Machine-learning estimates for possibly hypothetical materials (not simulated directly):

Q: What does ML-RPBE give for the (11-20) Mn$_{4}$SbP$_{3}$ surface (space group P6$_{3}$/mmc)?
A: The RPBE adsorption energy of H is -0.21 eV.

Task: estimate the ML-r²SCAN result for the (130) surface of W2Be3C (space group Cmcm).
Answer: workfunction 4.70 eV

Task: estimate the ML-r2SCAN+U+rVV10 result for the (102) Cu$_{3}$Bi$_{2}$O$_{6}$ surface (space group P-1).
Answer: surface energy σ 0.73 J m⁻²

Task: estimate the ML-r²SCAN result for In5Sb3Se3 (space group Cm).
Answer: shear elastic modulus 16.2 GPa

Q: What does ML-r2SCAN+rVV10 give for cubic ScSb(100) deposited on antifluorite Li$_{2}$O(111) (remark: this method failed a lab check)?
A: The ideal work of separation (W$_{sep}$) is 0.40 J m⁻².

Task: estimate the ML-r2SCAN+rVV10 result for PbBa$_{3}$Se$_{4}$ (space group Pm-3m) (temperature: 300).
Answer: lattice contribution to the thermal conductivity at room temperature (directional average, single isotope per element, r2SCAN + BTE) 2.31 W/(m·K)

Q: What does ML-r2SCAN+rVV10 give for the Ti$_{2}$CCl$_{2}$/ML GeSe contact?
A: The work of adhesion W$_{adh}$ for rigid separation is 0.27 J m⁻².

Q: What does ML-r²SCAN give for Rh$_{4}$AuMn$_{3}$Ca$_{4}$ (space group P-4m2)?
A: The plasma frequency ω$_{p}$ is 2.68 eV.

Task: estimate the ML-r2SCAN+D3 result for Ga$_{15}$Ge$_{44}$Si$_{29}$As$_{12}$ glass (remark: a learned potential made the glass).
Answer: predicted bandgap energy with band tails omitted 1.57 eV

Q: What does ML-r2SCAN+rVV10 give for the (010) surface of Co5Pt (space group Cmmm)?
A: The workfunction is 4.81 eV.

Q: What does ML-r2SCAN with HSE06 band edges give for the H interstitial (H$_{\mathrm{i}}$) in MoSrO$_{4}$ (space group I4$_{1}$/a) (remark: further charges may be stable)?
A: The (0/-) acceptor level above the valence band is 4.78 eV.

Q: What does ML-HSE06 give for Si$_{55}$Te$_{45}$ glass (remark: a learned potential made the glass)?
A: The predicted bandgap energy with band tails omitted is 1.76 eV.